Estimates, from a fitted model

Columns: ML-estimated Debye temperature [K]; ML-estimated Young's modulus [GPa]
Ta2V2.08Si1.92 444, 315
TaNiSi 412, 296
Sn2Cu3Ca8O15 482, 158
Nb20.4Ru5.13Os0.57Ge3.9 404, 267
Lu0.2Sc0.8MnGe 376, 156
Mn3P4 525, 207
Zn0.61Mn0.4275Ru0.0225Fe1.94O4 (No. 227) 519, 162
AlRh2Mg 447, 229
Pb3LiO4 (No. 62) 180, 41.7
TbSbRuO 285, 123